Tl3Mo2Br9 [#194] | ML-DFT-HSE06 | predicted band gap 2.9 eV
Cs3KAu2O [Immm] | ML-DFT-HSE06 | predicted band gap 1.3 eV
YScBi2Te4 [#10] | ML-DFT-HSE06 | predicted band gap 0.0 eV
Sr4PBr5 [#12] | ML-DFT-HSE06 | predicted band gap 2.7 eV
BaGaCuFeO5 [P4mm] | ML-DFT-HSE06 | predicted band gap 2.7 eV
LaTeCl [#129] | ML-DFT-HSE06 | predicted band gap 1.2 eV
Sn2HfS4 [#55] | ML-DFT-HSE06 | predicted band gap 1.4 eV
SrAlSe3O [#10] | ML-DFT-HSE06 | predicted band gap 1.1 eV